crystal	theory	interface energy [J/m²]
RhO2 on diamond(111)	ML-r2SCAN	2.37
ZrNi₂Ga on aluminum arsenide (001)	ML-r2SCAN	0.48
ScP on GaAs(110)	ML-r2SCAN	0.58
Pd₂Ga on AlGaAs₂ (001)	ML-r2SCAN	0.90